Surrogate-model predictions

Within surrogate r²SCAN, interstitial sodium (Na$_\text{i}$) diffusion in MgO (magnesia) (+1 charge state) is found to have a migration barrier of 1.29 eV.

Within estimated HSE, Al on Sc's site next to P on Sc's site in cubic Sc2O3 (space group Ia-3) (remark: shallow levels aren't counted) is found to have a (0/2-) charge transition level above the VBM of 4.84 eV.

Within ML-predicted HSE, Mo on Ga's site next to Mo on Ga's site in beta-Ga2O3 (space group C2/m) is found to have a pairing energy ((Mo$_\text{Ga}$–Mo$_\text{Ga}$)$^{•••}$ from Mo$_\text{Ga}^{•}$ + Mo$_\text{Ga}^{••}$, positive = bound) of -0.65 eV.

C on N's site next to Cl on N's site in wurtzite GaN (space group P63mc) was studied in ML-estimated HSE, where its pairing energy ((C$_\text{N}$–Cl$_\text{N}$)$^{•}$ from C$_\text{N}$′ + Cl$_\text{N}^{••}$, positive = bound) equals 1 eV.

Substitutional arsenic on the oxygen site paired with substitutional scandium on the zinc site in ZnO (zinc(II) oxide) was studied in ML-HSE, where its pairing energy (neutral pair from neutral constituents, positive = bound) equals 1.61 eV.

Br migration by the interstitial mechanism in ZnSe (space group F-43m) (zinc-blende, charge +1) was studied in ML-HSE, where its migration barrier equals 0.7 eV.

Within ML-HSE, indium on a lattice site paired with zinc on a lattice site in Ge (germanium) (remark: shallow levels aren't counted) is found to have a (2-/3-) charge transition level above the VBM of 0.61 eV.

Be on Ti's site next to F on O's site in anatase TiO2 (space group I41/amd) was studied in ML-predicted HSE, where its pairing energy (Fermi energy at mid-gap, positive = bound) equals 0.53 eV.

Interstitial tellurium (Te$_\text{i}$) diffusion in tetragonal STO (space group I4/mcm) (neutral) was studied in ML-HSE, where its migration barrier equals 1.17 eV.

Within ML-predicted HSE, substitutional gold on the carbon site paired with a silicon-on-carbon antisite defect in 4H-silicon carbide (space group P6$_{3}$mc) (remark: shallow levels aren't counted) is found to have a (0/1-) charge transition level above the VBM of 1.62 eV.

Within ML-estimated HSE, substitutional lutetium on the boron site paired with substitutional lutetium on the boron site in h-boron nitride is found to have a pairing energy ((Lu$_\text{B}$–Lu$_\text{B}$)$^{••}$ from Lu$_\text{B}^{•}$ + Lu$_\text{B}^{•}$, positive = bound) of 0.85 eV.

Within estimated HSE, Al on Ge's site next to O on Si's site in zinc-blende SiGe (space group F-43m) (an ordered alloy) (remark: shallow levels aren't counted) is found to have a (0/1-) charge transition level above the VBM of 0.67 eV.

Within ML-predicted HSE, substitutional carbon on the fluorine site paired with substitutional gallium on the calcium site in CaF$_{2}$ (calcium fluoride) (space group Fm$\bar{3}$m) is found to have a pairing energy ((C$_\text{F}$–Ga$_\text{Ca}$)′′′ from C$_\text{F}$′′ + Ga$_\text{Ca}$′, positive = bound) of 0.59 eV.

Substitutional hafnium on the zirconium site paired with substitutional manganese on the zirconium site in m-zirconium dioxide was studied in ML-HSE (remark: shallow levels aren't counted), where its (2-/3-) charge transition level above the VBM equals 5.16 eV.

Within ML-estimated r²SCAN, v$_\text{P}$-mediated Se$_\text{P}$ diffusion in GaP (gallium(III) phosphide) (+2 charge state) is found to have a migration barrier of 2.75 eV.

Substitutional hafnium on the gallium site paired with the copper interstitial in GaAs (gallium(III) arsenide) was studied in estimated HSE, where its pairing energy ((Hf$_\text{Ga}$–Cu$_\text{i}$)$^{×}$ from Hf$_\text{Ga}^{•}$ + Cu$_\text{i}$′, positive = bound) equals 0.7 eV.